The point defect La_i in lanthanum yttrium sulfide (LaYS3) [Cmcm] (in the growth that favours it most) was studied in ML-r2SCAN+rVV10 with HSE06 band edges (remark: further charges may be stable), where its E_form (E_F at midgap) equals 1.31 eV.